Estimates, from a fitted model

# ML-estimated modulus of rigidity [GPa]; ML-estimated bulk modulus K [GPa]; ML-estimated Debye temperature θ_D [K]; ML-estimated Vickers hardness [HV]
Ba0.92Ni4Sn7.4Sb4.6 (space group Im-3), 42.4 80 262 479
Lu2Zr2O7, 94 170 500 1364
Rh3Ru, 157 270 493 159
Mn2Mo, 100 190 441 912
Al0.64Tl0.16Co6.32W0.88, 91 200 417 541
Ta2S5, 28.5 41 236 386
PtS4, 19.0 28 217 243
KCoH3Ti3O6, 47.8 90 464 686
Ba0.92Ni4Sb4.86Ge7.14, 49.2 90 311 629
YAs2 (space group Fm-3m), 43.4 76 303 533
VC4, 177 230 933 4258
CuRh, 69 190 359 179
Ta0.5Pt0.5, 121 260 302 552
BaCsF3, 16.1 37 220 92
Nd2CaSc2O7, 81 160 515 927
Cd2Sn, 16.3 46 176 115
Ni3N2, 82 200 458 522
ReNi2, 128 260 428 542
Ca3Bi2 (calcium bismuthide), 20.0 38 189 130
SrSn3 (space group Pm-3m), 20.2 41 194 118
Zr2.31Ni2Sn0.69, 58 140 331 1021
Tc2Rh, 146 280 467 503
CuPt(TlO3)2, 39.5 140 266 506
Ti3AlSi, 75 120 520 1102
Mg2Si0.49Sn0.45In0.05Bi0.01, 38.3 48 416 415
PrOs2Ni2, 56 170 240 646
W0.9Co0.1C0.961, 220 390 566 2828
Na0.85Rb0.15Br (space group Fm-3m), 10.4 19 197 15.3
GeSiMo, 159 190 623 957
MoCV, 139 270 591 1112
Ca2ZnSb2, 24.6 43 255 323
Zn1.9Cd0.1Si0.49Sn0.5Bi0.01, 33.8 64 287 424